Surrogate-model predictions

According to ML-predicted r2SCAN, interstitial Be (Be_i) diffusion in zinc blende ZnSe (neutral charge state) has a migration barrier of 0.79 eV.

According to ML-predicted r2SCAN, the Al–vacancy pair moving on the N sublattice in rock salt ZrN has a migration barrier of 4.04 eV.

According to ML-estimated r2SCAN, interstitial Ru (Ru_i) diffusion in zinc blende ZnS (2+ charge state) has a migration barrier of 1.32 eV.

At the ML-estimated r2SCAN level, the Cl–vacancy pair moving on the P sublattice in zinc blende InP (1- charge state) shows a migration barrier of 2.13 eV.

At the surrogate r2SCAN level, the P–vacancy pair moving on the O sublattice in corundum Al2O3 (1+ charge state) shows a migration barrier of 2.7 eV.

At the ML-estimated HSE06 level, Ba migration by the vacancy mechanism in MgO (space group Fm-3m) (rock-salt, on Mg's site, paired with a vacancy of Mg, charge -2) shows a migration barrier of 2.62 eV.

At the ML-HSE06 level, interstitial Cu (Cu_i) diffusion in bixbyite Sc2O3 (1+ charge state) shows a migration barrier of 0.85 eV.

At the ML-predicted HSE06 level, interstitial Pd (Pd_i) diffusion in orthorhombic YF3 (1+ charge state) shows a migration barrier of 1.19 eV.

At the ML-r2SCAN level, the Ni–vacancy pair moving on the Ca sublattice in fluorite-type CaF2 (2- charge state) shows a migration barrier of 1.87 eV.

According to ML-estimated HSE06, interstitial Pt (Pt_i) diffusion in α-quartz SiO2 (1+ charge state) has a migration barrier of 0.53 eV.

At the surrogate r2SCAN level, interstitial Mo (Mo_i) diffusion in zinc blende GaP (2+ charge state) shows a migration barrier of 1.32 eV.

According to estimated HSE06, the Se–vacancy pair moving on the O sublattice in anatase TiO2 (neutral charge state) has a migration barrier of 2.87 eV.

At the ML-estimated r2SCAN level, interstitial Re (Re_i) diffusion in 3C-SiC (2+ charge state) shows a migration barrier of 2.17 eV.

At the ML-estimated r2SCAN level, the Cr–vacancy pair moving on the Rh sublattice in fcc Rh shows a migration barrier of 1.7 eV.

At the ML-r2SCAN level, Ga migration by the interstitial mechanism in LiTaO3 (space group R3c) (rhombohedral, charge +1) shows a migration barrier of 1.23 eV.

At the surrogate r2SCAN level, interstitial Ag (Ag_i) diffusion in diamond-cubic C (1+ charge state) shows a migration barrier of 2.38 eV.

At the estimated r2SCAN level, the Cd–vacancy pair moving on the Zr sublattice in tetragonal ZrO2 (6- charge state) shows a migration barrier of 2.66 eV.

At the estimated HSE06 level, the As–vacancy pair moving on the La sublattice in hexagonal La2O3 (3- charge state) shows a migration barrier of 1.84 eV.

At the surrogate r2SCAN level, interstitial As (As_i) diffusion in wurtzite ZnO (1- charge state) shows a migration barrier of 1.04 eV.

According to surrogate HSE06, interstitial Mn (Mn_i) diffusion in rutile GeO2 (neutral charge state) has a migration barrier of 0.33 eV.

At the estimated HSE06 level, interstitial Ru (Ru_i) diffusion in cuprite Cu2O (neutral charge state) shows a migration barrier of 0.8 eV.

According to ML-r2SCAN, interstitial vanadium diffusion in zircon-type HfSiO4 (1+ charge state) has a migration barrier of 0.82 eV.

At the ML-predicted r2SCAN level, interstitial Se (Se_i) diffusion in ordered crystalline InGaZnO4 (2+ charge state) shows a migration barrier of 1.14 eV.

According to ML-predicted HSE06, interstitial Mn (Mn_i) diffusion in zinc blende GaAs (neutral charge state) has a migration barrier of 0.41 eV.